According to ML-r²SCAN+rVV10, Cs2O (Pnma, no. 62) has an elastic shear modulus of 6.3 GPa.
At the ML-PBEsol with spin–orbit coupling level, Mn4GaSi (Cm) shows an intrinsic resistivity at 300 K of 111 micro-ohm cm.
According to ML-r2SCAN, Zn3Ag4AsP13 (P-1, no. 2) has a hole effective mass of 0.57 mₑ.
At the ML-r²SCAN+U level, CsSr(CO3)2 (C2/c, no. 15) shows a ħω_p of 0.47 eV.
At the ML-r²SCAN+rVV10 level, TmBiTe3 (P2_1/m, no. 11) shows an elastic shear modulus of 15.4 GPa.
At the ML-r²SCAN with HSE06 band edges level, the nitrogen self-interstitial in Ca4CeN4 (P2_1/c, no. 14) (optimal growth conditions for forming the defect) (remark: further charges may be stable) shows a defect formation enthalpy with the Fermi energy at midgap of 1.19 eV.
According to ML-r²SCAN, quasi-harmonic to first order, alumotantite (AlTaO4) has a mean linear thermal expansion coefficient at 300 K from r2SCAN of 4.3 ppm/K.
At the ML-r²SCAN+rVV10 with HSE06 band edges level, Re(0001) on Ca-ended CaZrO3(010) (orthorhombic perovskite structure) shows a φ_Bn of 1.76 eV.